compound; space group; system; functional; result
InPd6Pt18Fe7; R32; -; ML-DFT (r2SCAN); estimated energy band gap 0.00 eV
scandium nitride (Sc2N); P42/mnm; (100) face; ML-DFT (r2SCAN); electron work function 3.14 eV